Neural-network predictions for materials that may not exist

We ran ML-r2SCAN+U shifted to the HSE06 gap on CaFeZnF6 [Cc] and found that its maximum theoretical PV efficiency for a 0.5-micrometer-thick absorber (direct absorption only) is 0.1 %.

When Hf2Zn7Ni5O16 [P1] is calculated with ML-r2SCAN+U shifted to the HSE06 gap, the maximum theoretical PV efficiency for a 0.5-micrometer-thick absorber (direct absorption only) is 0.9 %.

When Rb2LiTlF6 [Fm-3m] is calculated with ML-r2SCAN shifted to the HSE06 gap, the maximum theoretical PV efficiency for a 0.5-micrometer-thick absorber (direct absorption only) is 0.0 %.

We ran ML-r2SCAN shifted to the HSE06 gap with spin–orbit coupling on AlMgF5 [P213] and found that its maximum theoretical PV efficiency for a 0.5-micrometer-thick absorber (direct absorption only) is 0.0 %.